Neural-network predictions for materials that may not exist (not simulated directly).

ML-r2SCAN+rVV10 gives Cm InGa₃N₄(010) [wurtzite (11-20)] with a Pm3̄m YZn(111) overlayer (remark: this method failed a lab check) an interfacial work of separation of 2.72 J m⁻².
ML-r²SCAN predicts that CaGeMg₃N₄ (space group I4₁/a) has a valence-band hole effective mass of 3.9 m_e.
ML-DD-RSH-CAM predicts that a Se-site vacancy in OPSe₃Y (space group P1̄) (remark: further charges may be stable) has a (1+/0) level relative to the valence band maximum of 0.98 eV.
ML-HSE gives ZnLaInSe₃ (zinc lanthanum indium selenide) (space group Cmcm) a high-frequency dielectric constant of 7.29.
ML-r2SCAN+rVV10 gives Fm3̄m RbBr(100) with a P6₃/mmc Ti(0001) overlayer, coincidence cell 2 (remark: this method failed a lab check) an interfacial work of separation of 0.53 J m⁻².
ML-r2SCAN+U predicts that the (211) surface of FeNiMnO4 (space group P4122) has an ionization energy of 5.33 eV.
ML-r2SCAN+rVV10 gives Cs₃Y₂Ag₃Te₇ (cesium yttrium silver telluride) (space group P1̄) a bulk elastic modulus of 25.3 GPa.
ML-r2SCAN on a learned potential's paths gives V_Se migration in Hf₉Bi₄Se (hafnium bismuth selenide) (space group P6₃/mmc) (path: the easiest) an activation barrier for hopping of 3.19 eV.
ML-DD-RSH-CAM predicts that Ir on the Zn site in CdZn₇Se₈ (cadmium zinc selenide) (space group F4̄3m) (remark: further charges may be stable) has a (1+/0) level relative to the valence band maximum of 1.31 eV.
ML-r²SCAN gives Nb4PtC3 (space group P63/mmc) a plasma energy of 3.99 eV.
ML-r²SCAN predicts that the (011̄1) surface of GeLiS₄Sc (space group P3̄m1) has a surface energy σ of 0.34 J m⁻².
ML-HSE predicts that a Cl-site vacancy in Rb₃Cd₂Cl₇ (rubidium cadmium chloride) (space group Cc) (remark: further charges may be stable) has a (0/1-) level relative to the valence band maximum of 3.75 eV.
ML-r2SCAN+rVV10 gives amorphous Hf42Ti40Si18 oxide (remark: a learned potential made the glass) an energy of formation of -3.41 eV per atom.
ML-r2SCAN+rVV10 gives amorphous Hf93Mo7 oxide (remark: a learned potential made the glass) a tensile modulus of 142 GPa.
ML-r²SCAN gives the (111) surface of zirconium nitride (space group Fm3̄m) an electron work function of 3.95 eV.
ML-r²SCAN predicts that a film of TiB₂ on AlSb(110) has an interfacial energy σ of 2.03 J m⁻².
ML-r²SCAN predicts that SrMgZn₂O₄ (strontium magnesium zinc oxide) (space group P2₁) has a bulk elastic modulus of 108 GPa.
ML-r2SCAN+rVV10 with HSE06 band edges gives Pnma HfSi(110) on top of I4/mmm KAgO(110), coincidence cell 2 (remark: this method failed a lab check) an n-type barrier height of 0.46 eV.
ML-HSE06 + SOC gives a Hg₀.₅₆₂₅Mg₀.₄₃₇₅Te/CdTe heterostructure grown on InSb(110) (remark: this method failed a lab check) a CBO (second layer relative to the first layer) of 0.32 eV.
ML-HSE predicts that Ba₁₈BiI₉S₆Sb₂ (space group P3m1) has an estimated energy gap of 0.00 eV.
ML-r²SCAN gives Cu and Rh on each other's sites in CuRh (space group Pm-3m) (charge: 0) a swap energy ΔE_swap for two nearby atoms of 0.05 eV.
ML-r2SCAN+rVV10 predicts that melt-quenched amorphous Cu₁₁In₃Te₈₆ (at.%) (remark: a learned potential made the glass) has a density of 5.84 g/cm^3.
ML-r²SCAN predicts that ZrO₂ with a Ru₃Ga overlayer (remark: a learned potential made the glass; this method failed a lab check) has an effective work function of 4.37 eV.
ML-r²SCAN predicts that Ca₂RhCu₃ intermetallic (space group R3̄m) has a G of 35.7 GPa.
ML-r²SCAN predicts that amorphous Al56Si38La6 oxide (remark: a learned potential made the glass) has a ΔEf of -3.08 eV per atom.
ML-r²SCAN predicts that Li₆Gd₅Ag₉ intermetallic (space group I4̄m2) has a plasma energy of 2.79 eV.
ML-r2SCAN and r2SCAN+rVV10 gives CsKBr₂ (cesium potassium bromide) (space group P4̄) a static relative permittivity of 5.41.
ML-HSE06 + SOC predicts that an In₀.₁₈₇₅Ga₀.₈₁₂₅As/Al₀.₇₅Ga₀.₂₅As₀.₆₈₇₅Sb₀.₃₁₂₅ heterostructure grown on GaP₀.₇₅Sb₀.₂₅(001) (remark: this method failed a lab check) has a CBO (second layer relative to the first layer) of 0.24 eV.
ML-r²SCAN gives Ca₃H₈N₂₂ (space group P2₁/c) an electron band mass of 4.0 m_e.
ML-r2SCAN+rVV10 predicts that melt-quenched amorphous Zn₂₃Sb₂₄Se₁₂S₄₁ (at.%) (remark: a learned potential made the glass) has a tensile modulus of 30.3 GPa.
an ML model of the study of adsorption in HSE06+D4 (starting from r2SCAN+rVV10's structures) predicts that the (111) surface of Ba₂Si₂Te (space group Fd3̄m) has an adsorption energy ΔE_S calculated with HSE06+D4 of -1.64 eV.
ML-r²SCAN predicts that Hf₁₁Sc₉In₅Si₁₄ (hafnium scandium indium silicide) (space group P6̄2m) has a ΔHf of -0.73 eV per atom.